## Si3P4 (I-43d)
ML-DFT (r2SCAN) results
mean sound speed: 5.28 km/s